* SrMgP3O2N5 (space group P21/c), Bi on Mg's site: ML-hybrid DFT (HSE06) (remark: further charges may be stable) transition level ε(0/−1) measured from the VBM 4.13 eV
* Mg2GeSiN4 (space group I-4): ML-hybrid DFT (HSE06) high-frequency relative permittivity 4.27
* Ba2B4Te13 (space group P21/c), F on Te's site, in the growth that favours it most: ML-r2SCAN with HSE06 band edges (remark: further charges may be stable) midgap formation energy 1.19 eV
* Ruddlesden–Popper K2La2Ti3O10: ML-r2SCAN+rVV10 CBM effective mass 0.65 mₑ
* orthorhombic CoVO4 (space group #65): ML-DFT (r2SCAN) shear modulus of elasticity 131 GPa
* orthorhombic Zr2Al5Ge(001) slab (space group #65): ML-DFT (r2SCAN) work function φ 3.95 eV
* monoclinic TaZr2N2 (space group #5): ML-DFT (r2SCAN) estimated energy band gap 0.00 eV
* Na2MgSnS4 (space group I-42m), (001) surface, from the bulk band edges: ML-hybrid DFT (HSE06) ionisation energy 5.17 eV
* triclinic KSbSeS (space group #2): ML-r2SCAN+rVV10 effective mass of a hole (m*h) 1.49 mₑ
* amorphous Ta0.8Zr0.2O2.4 deposited on 4H-SiC: ML-r2SCAN with hybrid band edges (remark: a learned potential made the glass; this method failed a lab check) conduction band discontinuity ΔEc (positive if higher in Ta0.8Zr0.2O2.4) 0.34 eV
* amorphous SiO2/HfO2 stack with an oxide layer whose cations are 50% lanthanum and 50% protactinium: ML-DFT (r2SCAN) (remark: a learned potential made the glass; this method failed a lab check; the HfO2 is largely crystalline) ΔVt -0.347 V
* monolayer WSe2 on VS2: ML-r2SCAN+rVV10 with HSE06 band edges (remark: this method failed a lab check) Ec − EF at the interface 1.75 eV
* cubic NbIr3(100)/cubic InAs(110): ML-r2SCAN+rVV10 (remark: this method failed a lab check) work of separation 2.92 J/m^2
* triclinic MnSiAs2O6 (space group #2): ML-DFT (r2SCAN) (remark: without LO-TO splitting) highest optical phonon frequency at Γ 1021 cm⁻¹
* cubic Sc2OsAl(110) slab (space group #225): ML-DFT (r2SCAN) surface formation energy 1.69 J/m^2
* interface of GaSb with Ga0.4375Al0.5625N, strained to Al0.4375Ga0.5625N (0001): ML-HSE06 with spin–orbit coupling (remark: this method failed a lab check) conduction band discontinuity ΔEc (positive if higher in Al0.5625Ga0.4375N) 0.65 eV
* monoclinic TeSeO (space group #11): ML-DFT (r2SCAN) (remark: without LO-TO splitting) highest optical phonon frequency at Γ 606 cm⁻¹
* monoclinic Fe2Si2Te2W3 (space group #7): ML-r2SCAN+rVV10 ΔEf -0.03 eV atom⁻¹
* TaGa2Al (space group P4/mmm): ML-DFT (r2SCAN) K0 141 GPa
* interface of SrTi0.5Zr0.5O3 with SrZrO3, strained to KTaO3 (001): an ML model of a dielectric-dependent hybrid with spin–orbit coupling (remark: this method failed a lab check) conduction band discontinuity ΔEc (positive if higher in SrZrO3) 1.00 eV
* PbV2O7 (space group P-31c): ML-DFT (r2SCAN) (remark: without LO-TO splitting) highest optical phonon frequency at Γ 1007 cm⁻¹
* Ru(11-20)/single-layer MoSSe (Se side down): ML-r2SCAN+rVV10 with HSE06 band edges (remark: this method failed a lab check) Ec − EF at the interface 1.02 eV
* K2Ta3SbO11 (space group C2): ML-DFT (r2SCAN) ΔEf -2.69 eV atom⁻¹
* film of TiPdGe on AlN(0001): ML-DFT (r2SCAN) areal energy density of the interface 1.85 J/m^2
* amorphous Si2Tm2O7 on 4H-SiC: ML-r2SCAN with hybrid band edges (remark: a learned potential made the glass; this method failed a lab check; 4f levels left out) conduction band discontinuity ΔEc (positive if higher in Si2Tm2O7) 1.57 eV
* tetragonal Pd6Ag5Zn (space group #123): ML-DFT (r2SCAN) plasma frequency 6.03 eV
* amorphous Si32.7Mg1O66.3: ML-DFT (r2SCAN) (remark: a learned potential made the glass) ΔE_form -2.92 eV atom⁻¹
* tetragonal FeIr4Al3(112) slab (space group #123): ML-DFT (r2SCAN) surface formation energy 2.18 J/m^2
* hexagonal Gd2ZnN (space group #194): ML-DFT (r2SCAN) direction-averaged coefficient of linear thermal expansion (CLTE) at 300 K 12.2 ×10⁻⁶ K⁻¹
* monoclinic Sn2Ge6Se9 (space group #8): ML-r2SCAN+rVV10 (remark: without LO-TO splitting) highest optical phonon frequency at Γ 218 cm⁻¹
* Nb3SeS3 (space group P21/m): ML-r2SCAN+rVV10 shear modulus of elasticity 57 GPa
* cubic PdCu3(100)/rhombohedral ZnSnF6(01-12) Schottky contact: ML-r2SCAN+rVV10 with HSE06 band edges (remark: this method failed a lab check) Ec − EF at the interface 0.15 eV